A fitted model's guesses for known or invented materials (not first-principles results).

With ML-r2SCAN+rVV10, we obtain for melt-quenched amorphous Sb-Se-Zr-Te (30 at.% Se, 18 at.% Zr and 8 at.% Te, balance Sb) (remark: a learned potential made the glass) a Young modulus of 33.5 GPa.

Calculations on a-Fe-P-Pt (20 at.% P and 14 at.% Pt, balance Fe) with ML-DFT-r2SCAN (remark: a learned potential made the glass; the modulus is about 15% above a fully relaxed glass's) yield a Young modulus of 133 GPa.

With ML-r2SCAN+rVV10, we obtain for melt-quenched amorphous Ta-Hf-Ga-O (cation ratio Ta:Hf:Ga = 83:9:8) (remark: a learned potential made the glass) a Young modulus of 94 GPa.

With ML-r2SCAN+rVV10, we obtain for melt-quenched amorphous Si-Na-O (cation ratio Si:Na = 91:9) (remark: a learned potential made the glass) a Young modulus of 66 GPa.

Calculations on melt-quenched amorphous Mg19Sr15.6Lu7.3Y6.8O42N9.2 with ML-r2SCAN+rVV10 (remark: a learned potential made the glass) yield a Young modulus of 85 GPa.

Calculations on melt-quenched amorphous Al27.1Hf9.5Zr2.9Si1.6O39.5N19.4 with ML-r2SCAN+rVV10 (remark: a learned potential made the glass) yield a Young modulus of 168 GPa.

Calculations on amorphous Ti78Sn16Ga6 oxide with ML-r2SCAN+rVV10 (remark: a learned potential made the glass) yield a Young modulus of 123 GPa.

Calculations on amorphous Zn86Al14 oxide with ML-r2SCAN+rVV10 (remark: a learned potential made the glass) yield a Young modulus of 91 GPa.

With ML-r2SCAN+rVV10, we obtain for Hf0.52B0.32Zr0.09Si0.07O0.13N1.14 glass (remark: a learned potential made the glass) a Young modulus of 168 GPa.

Calculations on amorphous Zn61Ta24Ga15 oxide with ML-r2SCAN+rVV10 (remark: a learned potential made the glass) yield a Young modulus of 93 GPa.

Calculations on melt-quenched amorphous B0.448C0.292N0.26:H (4 at.% H, mass density 2.965 g cm⁻³) with ML-r2SCAN+rVV10 (remark: a learned potential made the glass) yield a Young modulus of 515 GPa.

With ML-r2SCAN+rVV10, we obtain for melt-quenched amorphous Sn-Mg-O (cation ratio Sn:Mg = 78:22) (remark: a learned potential made the glass) a Young modulus of 129 GPa.